These calculated values have been blurred a little, so none is exact

At the approximate hybrid DFT (HSE06) level, the complex formed by gallium-site silicon and the arsenic vacancy in zinc blende GaAs (remark: Si_Ga–v_As(-1) can rearrange into a lower defect; Si_Ga–v_As can rearrange into a lower defect; v_As can rearrange into a lower defect) shows a pairing energy for (Si(Ga)–V(As))[-] formed from Si(Ga)[+] + V(As)[-] + e⁻ (isolated defects minus complex) of 0.13 eV. At the approximate hybrid DFT (HSE06) level, the complex formed by aluminum-site silicon and the oxygen vacancy in theta-Al2O3 (space group C2/m, monoclinic) (remark: Si_Al–v_O(+3) has rearranged away from the named sites) shows a pairing energy for (Si(Al)–V(O))[3+] formed from Si(Al)[+] + V(O)[2+] (isolated defects minus complex) of -0.52 eV. According to approximate hybrid DFT (HSE06), the complex formed by hafnium-site lutetium and hafnium-site strontium in monoclinic HfO2 (space group P21/c, monoclinic) (remark: the host may rearrange around Lu_Hf–Sr_Hf(+2); the host may rearrange around Sr_Hf(+2)) has a pairing energy for Fermi level at the host's own trapped hole's level (isolated defects minus complex) of 0.12 eV. According to approximate hybrid DFT (HSE06), the complex formed by hafnium-site aluminum and hafnium-site silicon in ZrHfO4 (space group Pc, monoclinic) (ordered alloy) (remark: some electrons of Al_Hf–Si_Hf(-3) may be the host's own; some electrons of Si_Hf(-2) may be the host's own) has a pairing energy for (Al(Hf)–Si(Hf))[3-] formed from Al(Hf)[-] + Si(Hf)[2-] (isolated defects minus complex) of 0.23 eV.